Machine-learning estimates, not calculations

With ML-estimated HSE06, we obtain for the Cl_C-Ni_i pair in 3C-SiC (remark: shallow levels aren't counted) a transition level above valence band (+1/0) of 2.21 eV. Calculations on a complex of aluminum at a zirconium site and phosphorus substituting for hafnium in HfZrO4 in Pc (an ordered alloy) with estimated HSE06 (remark: shallow levels aren't counted) yield a thermodynamic charge transition level (-2/-4) from the valence band of 5.09 eV. With ML-HSE06, we obtain for a complex of Ag replacing a Hf atom and Li at a Hf site in monoclinic HfO2 in P21/c (remark: shallow levels aren't counted) a position of the -4/-5 level above the VBM of 2.64 eV. Calculations on the Cl_i-Zn_i pair in wurtzite ZnO with ML-predicted HSE06 (remark: shallow levels aren't counted) yield a ε(+3/+1) referenced to the valence band edge of 2.2 eV. Calculations on the Cu_Al-Fe_i pair in α-Al2O3 with surrogate HSE06 (remark: shallow levels aren't counted) yield a location of ε(-1/-2) above the valence band edge of 6.04 eV. With ML-HSE06, we obtain for a Ga_Si substitution paired with interstitial H in β-Si3N4 (remark: shallow levels aren't counted) a (0/-2) level measured from the valence band maximum of 4.04 eV. With ML-predicted HSE06, we obtain for the Nb_Zr substitutional defect in the first coordination shell of one Ba atom in place of a host Si atom in ZrSiO4 in I41/amd (remark: shallow levels aren't counted) a transition level for +1/0 relative to the VBM of 1.85 eV. Calculations on rhenium in place of one magnesium atom beside lutetium at a magnesium site in rock-salt MgO with estimated HSE06 (remark: shallow levels aren't counted) yield an energy of the +3/+2 transition above the valence band top of 3 eV. With ML-HSE06, we obtain for Sn occupying one Zr site with Nb on the Zr sublattice as its nearest neighbour in m-ZrO2 (remark: shallow levels aren't counted) an energy of the +1/0 transition above the valence band top of 3.86 eV. With estimated HSE06, we obtain for substitutional As on the Mo sublattice next to Sn in place of one Mo atom in molybdenite (MoS2) in P63/mmc (remark: shallow levels aren't counted) a E(0/-1) − E_VBM of 0.11 eV. With ML-estimated HSE06, we obtain for interstitial H next to interstitial O in zinc-blende ZnS (remark: shallow levels aren't counted) a transition level above valence band (+1/-1) of 1.35 eV. Calculations on a complex of a vacancy on the As site and a F interstitial in In0.5Ga0.5As, with In and Ga in alternate (001) planes (the real alloy is mostly random) with estimated HSE06 (remark: shallow levels aren't counted) yield a transition level above valence band (+1/0) of 0.09 eV. With ML-estimated HSE06, we obtain for C at a site normally held by Ga as a nearest neighbour of the Y_Ga substitutional defect in β-Ga2O3 in C2/m (remark: shallow levels aren't counted) a ε(+2/+1) − E_V of 0.48 eV. With estimated HSE06, we obtain for Al at a site normally held by La directly beside Si substituting for La in hexagonal La2O3 in P-3m1 (remark: shallow levels aren't counted) a ε(+2/+1) above the valence band maximum of 0.67 eV. With ML-predicted HSE06, we obtain for the Cl_N-V_N complex in wurtzite GaN (remark: shallow levels aren't counted) a transition level above valence band (+2/+1) of 2.24 eV. Calculations on Ca on Al's site next to interstitial K in wurtzite AlN in P63mc with ML-predicted HSE06 (remark: shallow levels aren't counted) yield a transition level for +1/0 relative to the VBM of 0.68 eV. With ML-predicted HSE06, we obtain for one Hf atom in place of a host Ge atom in the first coordination shell of the Cr interstitial in quartz-type GeO2 (remark: shallow levels aren't counted) a 0/-1 ionization level above the VBM of 5.4 eV. With ML-estimated HSE06, we obtain for Au on Ge's site next to In on Ge's site in germanium (remark: shallow levels aren't counted) a 0/-1 ionization level above the VBM of 0.16 eV. With ML-predicted HSE06, we obtain for Na on the Si site beside substitutional N on the O sublattice in α-quartz SiO2 (remark: shallow levels aren't counted) a ε(-2/-3) − E_V of 5.72 eV. With ML-HSE06, we obtain for Ti replacing a Ca atom paired with Zr substituting for Ca in CaF2 in Fm-3m (remark: shallow levels aren't counted) a +1/0 level relative to the VBM of 7.74 eV. Calculations on the Cd_B substitutional defect directly beside S substituting for N in bulk hexagonal BN with ML-estimated HSE06 (remark: shallow levels aren't counted) yield a ε(0/-1) referenced to the valence band edge of 5.45 eV. Calculations on the Pt_Ge-V_Si complex in zinc-blende SiGe (an ordered alloy) with ML-predicted HSE06 (remark: shallow levels aren't counted) yield an energy of the 0/-1 transition above the valence band top of 0.36 eV. Calculations on Mo replacing an In atom paired with a Si atom occupying an O site in c-In2O3 with estimated HSE06 (remark: shallow levels aren't counted) yield a position of the +8/+7 level above the VBM of 0.55 eV. Calculations on gallium in place of one phosphorus atom next to a missing indium atom in zinc-blende InP in F-43m with ML-predicted HSE06 (remark: shallow levels aren't counted) yield a +3/+2 thermodynamic level (from VBM) of 0.07 eV. Calculations on the B_Si-Ga_Si complex in c-Si with ML-predicted HSE06 (remark: shallow levels aren't counted) yield a -1/-2 ionization level above the VBM of 0.44 eV. With surrogate HSE06, we obtain for Cu on Sc's site next to Nb on Sc's site in bixbyite Sc2O3 (remark: shallow levels aren't counted) a 0/-1 ionization level above the VBM of 4.32 eV. With ML-HSE06, we obtain for In on Cu's site next to N on O's site in Cu2O in Pn-3m (remark: shallow levels aren't counted) a 0/-1 ionization level above the VBM of 1.99 eV. Calculations on Ga on O's site next to interstitial Cl in bixbyite Y2O3 with ML-HSE06 (remark: shallow levels aren't counted) yield a ε(+4/+2) − E_V of 2.06 eV. With surrogate HSE06, we obtain for a nearest-neighbor pair of an Au_C substitution and Al on the C site in diamond (remark: shallow levels aren't counted) a position of the 0/-1 level above the VBM of 2.44 eV. Calculations on a complex of the Ga monovacancy and Se on the As sublattice at nearest-neighbour separation in zinc-blende GaAs in F-43m with ML-estimated HSE06 (remark: shallow levels aren't counted) yield a thermodynamic charge transition level (0/-1) from the valence band of 0.23 eV. With ML-HSE06, we obtain for the nearest-neighbour configuration of the Hf_Zn substitutional defect and P at a site normally held by O in crystalline InGaZnO4, with Ga and Zn ordered in rows (remark: shallow levels aren't counted) an energy of the +5/+3 transition above the valence band top of 0.84 eV.